Machine-learning estimates, not calculations

Task: estimate the ML-HSE06 result for a single Cl interstitial directly beside a vacancy on the N sublattice in Si2N2O [Cmc21].
Answer: binding energy of the complex formed via v_N(0) + Cl_i(-1) → v_N–Cl_i(-1) 2.21 eV

Q: What does estimated HSE06 give for the Cd_Ga-O_i pair in wurtzite GaN?
A: The neutral complex dissociation energy is 0.73 eV.

Task: estimate the surrogate HSE06 result for the 1NN complex of S occupying one O site with Al occupying one Cu site in Cu2O [Pn-3m].
Answer: binding energy of the complex formed via Al_Cu(0) + S_O(0) → Al_Cu–S_O(0) -0.03 eV

Q: What does ML-estimated r2SCAN give for S in interstitial configuration with charge +2 in AlAs (zinc-blende)?
A: The migration barrier is 1.19 eV.

Q: What does ML-predicted HSE06 give for As on O's site next to Sr on Zr's site in monoclinic ZrO2 [P21/c]?
A: The pair binding energy at total charge -3 is -0.26 eV.

Q: What does ML-HSE06 give for the Nb_Ga-Be_i pair in zinc-blende GaP [F-43m]?
A: The complex binding energy, Nb_Ga(-1) + Be_i(0) → Nb_Ga–Be_i(-1) is 0.68 eV.

Q: What does ML-predicted r2SCAN give for interstitial Hf atoms, q = +2 in garnet Y3Al5O12?
A: The rate-limiting migration barrier is 1.37 eV.

Q: What does ML-predicted HSE06 give for a single Sn atom replacing Ga and Ag occupying one Ga site on neighbouring sites in β-Ga2O3 (remark: shallow levels aren't counted)?
A: The 0/-1 level, VBM-referenced is 1.56 eV.

Task: estimate the surrogate HSE06 result for the C_i defect paired with one Cu atom in an interstitial position at nearest-neighbour distance in silicon.
Answer: binding energy (positive if they attract) (C_i(-1) + Cu_i(0) → C_i–Cu_i(-1)) 1.61 eV

Q: What does surrogate HSE06 give for the Mg_Zn-Mn_In complex in InGaZnO4 [P2/m] (an ordered alloy)?
A: The binding energy of the 0 complex is 0.02 eV.

Task: estimate the surrogate HSE06 result for C on the S site paired with a Te_S substitution in 2H-MoS2 [P63/mmc] (remark: shallow levels aren't counted).
Answer: transition level above valence band (0/-1) 0.74 eV

Q: What does ML-HSE06 give for the In_Zn-Nb_Zn pair in wurtzite ZnO?
A: The binding energy of the +2 complex is -0.4 eV.

Task: estimate the estimated HSE06 result for a complex of Hf replacing a Si atom and Lu in place of one Si atom in β-Si3N4 [P63/m].
Answer: binding energy of the complex formed via Hf_Si(-1) + Lu_Si(-1) → Hf_Si–Lu_Si(-2) -0.23 eV

Task: estimate the ML-estimated HSE06 result for a nearest-neighbor pair of a Be_i interstitial and a S atom occupying a Ge site in germanium (remark: shallow levels aren't counted).
Answer: +2/0 level relative to the VBM 0.35 eV

Q: What does ML-HSE06 give for an extra Hf atom between lattice sites as a nearest neighbour of the Cu interstitial in monoclinic HfO2 (remark: shallow levels aren't counted)?
A: The +1/0 level below the conduction band minimum is 0.98 eV.

Task: estimate the ML-predicted HSE06 result for the nearest-neighbour pair of substitutional Mg on the Zn site and the C_Zn substitutional defect in zinc-blende ZnSe (remark: shallow levels aren't counted).
Answer: E(+2/0) − E_VBM 1.27 eV

Q: What does ML-predicted HSE06 give for the Sn_Al substitutional defect and the Mg-on-Al substitution side by side in α-Al2O3 [R-3c]?
A: The binding energy for Mg_Al(0) + Sn_Al(+1) → Mg_Al–Sn_Al(+1) is 0.15 eV.

Task: estimate the surrogate HSE06 result for B on C's site next to interstitial Cu in zinc-blende SiC (remark: shallow levels aren't counted).
Answer: thermodynamic charge transition level (+1/0) from the valence band 0.31 eV

Q: What does ML-HSE06 give for the nearest-neighbour pair of the As_O substitutional defect and the F_O substitutional defect in zircon (ZrSiO4)?
A: The binding energy (positive if they attract) (As_O(0) + F_O(+1) → As_O–F_O(+1)) is 0.47 eV.

Task: estimate the ML-HSE06 result for a complex of N at an O site and interstitial Cu in rutile GeO2.
Answer: binding energy (positive if they attract) (N_O(0) + Cu_i(+2) → N_O–Cu_i(+2)) 0.43 eV

Task: estimate the ML-HSE06 result for Cu at a B site next to a P_B substitution in cubic BAs [F-43m].
Answer: charge-neutral pair binding energy 2.5 eV

Q: What does ML-HSE06 give for La on the Si sublattice adjacent to Ni at an interstitial site in zinc-blende SiGe [F-43m] (an ordered alloy) (remark: shallow levels aren't counted)?
A: The depth of the +1/0 level below the CBM is 0.89 eV.

Task: estimate the surrogate HSE06 result for an extra, interstitial copper atom next to an extra, interstitial hydrogen atom in CaF2 [Fm-3m] (remark: shallow levels aren't counted).
Answer: ε(0/-2) measured down from the conduction band edge 0.86 eV

Task: estimate the surrogate HSE result for a complex of interstitial vanadium and a carbon dopant on a silicon site in low quartz (SiO2) (remark: shallow levels aren't counted).
Answer: E(-/2-) - E_VBM 7.43 eV

Task: estimate the ML-estimated HSE06 result for La atom at an interstitial site [+3] in litharge-type SnO.
Answer: migration energy 1.13 eV

Task: estimate the surrogate HSE06 result for the H interstitial complexed with the vanadium interstitial in w-AlN.
Answer: binding energy (positive means attraction) for (Hᵢ-vanadiumᵢ)′ formed from Hᵢ′ + vanadiumᵢ× 0.62 eV

Task: estimate the ML-estimated HSE06 result for one Sc atom in place of a host Zr atom with the Co_i defect as its nearest neighbour in Hf0.5Zr0.5O2 in hafnia's polar orthorhombic form, with Hf and Zr in alternate (001) planes.
Answer: energy released by the reaction Sc_Zr(-1) + Co_i(+3) → Sc_Zr–Co_i(+2) 0.87 eV

Q: What does ML-r2SCAN give for mobile interstitial Si with charge -2 in GaAs (zinc-blende)?
A: The activation energy for migration is 0.92 eV.

Task: estimate the estimated HSE06 result for the interstitial P atom in charge state +1 in zinc-blende GaSb.
Answer: migration barrier 0.58 eV

Task: estimate the ML-estimated HSE06 result for P at a site normally held by O in the first coordination shell of an empty Y lattice site in bixbyite Y2O3 (remark: shallow levels aren't counted).
Answer: position of the -3/-4 level above the VBM 4.13 eV

Task: estimate the ML-HSE06 result for Zn at a site normally held by In and substitutional Lu on the In site on neighbouring sites in bixbyite In2O3 [Ia-3].
Answer: binding energy when E_F lies at mid-gap 0.06 eV

Q: What does surrogate r2SCAN give for the +2 state of Ni_int in zinc-blende ZnS?
A: The migration barrier is 0.72 eV.